K2BaNi2TeO9 (space group P6_3/mmc, #194) | ML-HSE06 (remark: without LO-TO splitting) | top zone-centre optical mode 774 cm-1
Ta2Fe intermetallic (space group I4/mcm, #140) | ML-r2SCAN (remark: without LO-TO splitting) | top zone-centre optical mode 306 cm-1
magnesium yttrium titanium nitride (MgY2TiN4) (space group Pmn2_1, #31) | ML-r2SCAN (remark: without LO-TO splitting) | top zone-centre optical mode 740 cm-1
YSc3As2Ru2 (space group P4mm, #99) | ML-r2SCAN (remark: without LO-TO splitting) | top zone-centre optical mode 279 cm-1